Crystal; Symmetry; Theory; Formation enthalpy [eV atom⁻¹]
NaTaTl2GeF12; No. 225; ML-DFT-r2SCAN; -2.94
ordered Ga0.5In0.5O; No. 160; ML-r2SCAN+rVV10; -1.59
CsRb3Li2Ag6As4; C2; ML-DFT-r2SCAN; -0.39
CaCuZnMnO4; No. 8; ML-DFT-r2SCAN; -1.91